orthorhombic LuAlMoO$_{6}$ (P2$_{1}$2$_{1}$2$_{1}$) by ML-r²SCAN → heat of formation -2.96 eV/atom
triclinic Zr$_{7}$N$_{8}$(1$\bar{1}$2) surface (P$\bar{1}$) by ML-r²SCAN → E$_{vac}$ − E$_{F}$ 2.31 eV
CuAl/ZnS(110) contact by ML-r²SCAN → areal energy density of the interface 0.79 J/m^2
hexagonal Sr$_{2}$Ti$_{3}$O$_{8}$ (P6$_{3}$mc) by ML-r²SCAN → electronic part of the relative permittivity at the r²SCAN level 4.47
BaZnO$_{2}$(10$\bar{1}$0)/Sb$_{2}$TeSe$_{2}$(0001) interface by ML-r2SCAN+rVV10 with HSE06 band edges → VBO (film − the substrate) -1.43 eV
HoRu2In2 (I4/mmm), (001)-oriented surface by ML-RPBE → RPBE adsorption energy of O 0.01 eV
NbSe$_{3}$(001)/Sb$_{2}$TeSe$_{2}$(0001) by ML-r2SCAN+rVV10 with HSE06 band edges (remark: this method failed a lab check) → n-type SBH 0.16 eV
amorphous IGO (Ga:In = 60:40) by ML-r2SCAN+rVV10 (remark: a learned potential made the glass) → elastic modulus 114 GPa
C2H7N7P2ICl (P21/c), (10-1) surface by ML-r²SCAN → γ$_{surf}$ 0.10 J/m^2
monoclinic Ir$_{4}$Al$_{13}$ (C2/m) by ML-r2SCAN+rVV10 → modulus of rigidity (G) 78 GPa
K$_{3}$P(10$\bar{1}$0)/cubic HfO$_{2}$(111) interface by ML-r2SCAN+rVV10 with HSE06 band edges → VBO (film − the substrate) 4.66 eV
amorphous titanium zirconium lanthanum oxide (Ti$_{0.64}$Zr$_{0.24}$La$_{0.12}$O$_{1.94}$) by ML-r²SCAN (remark: a learned potential made the glass) → static dielectric constant ε$_{0}$ 28.2
cubic TiCrRhAl(111) surface (F$\bar{4}$3m) by ML-r²SCAN → γ$_{surf}$ 2.28 J/m^2
monolayer PtTe2 on Sb(0001) by ML-r2SCAN+rVV10 with HSE06 band edges (remark: this method failed a lab check) → n-type SBH 0.41 eV
triclinic ZnAl$_{2}$B$_{28}$ (P1), Al vacancy (V$_{Al}$) diffusion, ion charge: 3, path: the easiest by ML-r2SCAN on a learned potential's paths → activation energy for migration 1.27 eV
amorphous Ta48Ga21Si16Pb15 oxide by ML-r2SCAN with HSE06's shift (remark: a learned potential made the glass; this method failed a lab check) → predicted E$_{g}$ (Tauc) 4.63 eV
amorphous tin tantalum scandium aluminum oxide (Sn$_{0.38}$Ta$_{0.3}$Sc$_{0.27}$Al$_{0.05}$O$_{1.99}$) by ML-r2SCAN+rVV10 (remark: a learned potential made the glass) → formation energy -2.76 eV/atom
Na2Tm2US6 (C2/m), (100)-oriented surface, from the bulk band edges by ML-HSE (remark: 4f levels left out) → ionization energy 5.09 eV
Zr5As4Te (R3m) by ML-r²SCAN → bulk modulus K 116 GPa
Ti(0001)/ML MoSSe (Se side down) junction by ML-r2SCAN+rVV10 → unrelaxed work of separation W$_{sep}$ 1.98 J/m^2
bilayer InBiP2Se6 (group 148) by ML-r2SCAN+rVV10 (remark: this method failed a lab check) → interfacial work of separation 0.261 J/m^2
amorphous hafnium titanium lanthanum oxide (Hf$_{0.63}$Ti$_{0.23}$La$_{0.14}$O$_{1.93}$) by ML-r²SCAN (remark: a learned potential made the glass) → static dielectric constant ε$_{0}$ 21.7
Ba4CoMn2O9 (P321) by ML-r2SCAN+U → electron band mass 12.1 m₀
In$_{x}$Ga$_{1-x}$As (x = 0.0625)/Cd$_{0.4375}$Mg$_{0.5625}$S$_{0.8125}$Se$_{0.1875}$ heterojunction, (001) orientation, at the in-plane lattice constant of GaAs by ML-HSE06 + spin-orbit coupling (remark: this method failed a lab check) → CBO (second layer − the first layer) 0.03 eV